{"compound": "IrRu11S4N2O50", "space_group": "P1", "method": "ML-r2SCAN meta-GGA", "electronic permittivity": 6.71}
{"compound": "Al4SrSb2O12", "space_group": "I4/m", "method": "ML-r2SCAN meta-GGA", "electronic permittivity": 3.27}
{"compound": "radium titanium selenide (Ra2TiSe4)", "space_group": "Pbam", "method": "ML-HSEsol", "electronic permittivity": 6.97}
{"compound": "barium lanthanum fluoride (BaLaF5)", "space_group": "P63/mmc", "method": "ML-r2SCAN+U and HSE06", "electronic permittivity": 2.52}
{"compound": "PbCd2Zn5Tl6I20", "space_group": "P-1", "method": "ML-r2SCAN meta-GGA", "electronic permittivity by r2SCAN": 4.97}
{"compound": "Bi2CaSiO6", "space_group": "P21/m", "method": "ML-r2SCANh", "electronic permittivity": 4.17}
{"compound": "VSbO5", "space_group": "Cc", "method": "ML-HSE06 hybrid DFT", "electronic permittivity": 3.91}
{"compound": "BaAs2SiSeS3", "space_group": "P1", "method": "ML-HSE06 hybrid DFT", "electronic permittivity": 5.83}
{"compound": "TiCO3", "space_group": "R-3", "method": "ML-r2SCAN and r2SCAN+rVV10", "electronic permittivity": 5.39}
{"compound": "ScSmSeS2", "space_group": "Pna21", "method": "ML-HSE06, on the structure from r2SCAN+rVV10", "electronic permittivity in HSE06": 7.32}
{"compound": "molybdic oxide (MoO3)", "space_group": "Pc", "method": "ML-HSE06 hybrid DFT", "electronic permittivity": 4.86}
{"compound": "Cs7RaNa8Sb15As7", "space_group": "Pnma", "method": "ML-r2SCAN meta-GGA", "electronic permittivity by r2SCAN": 7.52}
{"compound": "Be15In2Ge15N32", "space_group": "P1", "method": "ML-DFT (PBEsol)", "electronic permittivity": 5.40}
{"compound": "As2SSe2", "space_group": "R3m", "method": "ML-HSE06, on the structure from r2SCAN+rVV10", "electronic permittivity in HSE06": 23.6}
{"compound": "Ca2SiO4", "space_group": "Pnma", "method": "ML-r2SCAN0", "electronic permittivity": 2.64}
{"compound": "Ga3LaSrOS6", "space_group": "P21", "method": "ML-r2SCAN meta-GGA", "electronic permittivity": 4.99}
{"compound": "PrB2O4Br", "space_group": "P4/mmm", "method": "ML-HSE06 hybrid DFT", "electronic permittivity": 3.27}
{"compound": "Mg2Li2NaSbO6", "space_group": "C2/m", "method": "ML-HSE06 hybrid DFT", "electronic permittivity": 3.00}
{"compound": "Au2Cu14Ca7BaSe16", "space_group": "P-3m1", "method": "ML-r2SCAN meta-GGA", "electronic permittivity": 8.8}
{"compound": "CrNi16Si7O32", "space_group": "Cm", "method": "ML-HSE06 hybrid DFT", "electronic permittivity": 3.75}
{"compound": "Tb4N2Se3", "space_group": "C2/m", "method": "ML-HSE06 hybrid DFT", "electronic permittivity": 6.16}
{"compound": "lanthanum vanadium oxide (LaV3O9)", "space_group": "C2/m", "method": "ML-HSE06 hybrid DFT", "electronic permittivity": 3.78}
{"compound": "SrZr4As6O24", "space_group": "R-3", "method": "ML-HSE06 hybrid DFT", "electronic permittivity": 2.89}
{"compound": "Si2OS3", "space_group": "Cm", "method": "ML-r2SCAN and r2SCAN+rVV10", "electronic permittivity": 3.49}